A fitted model's guesses for known or invented materials (not calculations):

According to an ML model of a learned potential, amorphous Si-Y-Ti-Mg-O (cation ratio Si:Y:Ti:Mg = 56:24:13:7) has a mass density ρm of 3.2 g/cm^3.
According to ML-r2SCAN+rVV10, amorphous B₃₂.₉Ba₈.₄Y₃.₁O₄₁.₇N₁₃.₉ (remark: a learned potential made the glass) has a ΔE_form of -2.4 eV per atom.
According to ML-DFT (r2SCAN), As₂₂O₄₀Sr₇ (C2) has a B0 of 33 GPa.
At the ML-DFT (r2SCAN) level, a Hf₅Si₃/O-terminated diamond(001) Schottky junction shows a specific interface energy γi of -4.3 J m-2.
At the ML-r2SCAN+rVV10 level, amorphous Ga84Al16 oxynitride with 20% N (remark: a learned potential made the glass) shows a Young's modulus E of 130 GPa.
According to ML-r2SCAN+rVV10, the (100) surface plane of BaGaIn₂ (Pnma) has a specific surface energy of 0.8 J m-2.
According to ML-r2SCAN+U, CoF₆Sr (C2/m) has a predicted electronic band gap of 2.0 eV.
According to ML-DFT (r2SCAN), Ba₂Cs₄Hf₃O₁₂Si (P1̄) has a static relative permittivity of 13.
At the ML-DFT (r2SCAN) level, NiOs₄Pt₃Sb₁₂Tl (Im3̄) shows a B0 of 131 GPa.
According to ML-r2SCAN+rVV10, amorphous Hf-Lu-W-Nb-O (cation ratio Hf:Lu:W:Nb = 55:27:10:8) (remark: a learned potential made the glass) has a material density of 8.6 g/cm^3.
According to ML-DFT (r2SCAN), Lu2Si2O7 (P-1) has a hole effective mass mp* of 12 m_0.
At the ML-DFT (PBEsol) level, Ge₂Ni₅Si (Pm3̄m) shows an enthalpy of formation of -0.3 eV per atom.
At the ML-r2SCAN with HSE06 band edges level, Nd on Ge's site in CdGe7Te4Se5 (P-1) (remark: further charges may be stable; 4f levels left out) shows a donor level (1+/0) above Ev of 0.8 eV.
At the ML-r2SCAN+rVV10 level, monolayer PbI2 on RhTe2 shows an unrelaxed work of separation W_sep of 0.2 J m-2.
At the ML-r2SCAN+rVV10 level, Cmcm Gd3NbO7(100) on R-3c AlF3(11-20) (remark: this method failed a lab check) shows a work of separation of 1.5 J m-2.
At the ML-hybrid DFT (HSE06) level, F₆InSb (R3̄) shows an ε∞ of 2.5.
At the ML-DFT (r2SCAN) level, a Hf₃Si₂/AlGaSb₂(001) Schottky junction shows a specific interface energy γi of 0.8 J m-2.
According to ML-r2SCAN+rVV10, amorphous Si₂₄.₄Ga₈.₈B₅O₄₇N₁₄.₉ (remark: a learned potential made the glass) has a ΔE_form of -2.2 eV per atom.
According to ML-DFT (r2SCAN), P₂Rh₃SiTi (I4/mmm) has a predicted electronic band gap of 0.0 eV.
According to ML-DFT (r2SCAN), amorphous Ba-Sc-Hf-Si-O (cation ratio Ba:Sc:Hf:Si = 59:15:15:11) (remark: a learned potential made the glass) has a total dielectric constant (electronic + ionic) of 15.
According to ML-r2SCAN+rVV10, GeI₄Li₂ (R3̄m) has an enthalpy of formation of -0.9 eV per atom.
According to ML-hybrid DFT (HSE06), N on Se's site in Zn2TeSe (I-42d) (remark: further charges may be stable) has an acceptor ionization energy (0/1-) of 0.0 eV.
At the ML-r2SCAN+rVV10 level, the (100) surface of Cs3AsSe3 (P213) shows an IP of 3.7 eV.
According to ML-DFT (r2SCAN), In2BeSiO6 (C2) has an enthalpy of formation of -2.4 eV per atom.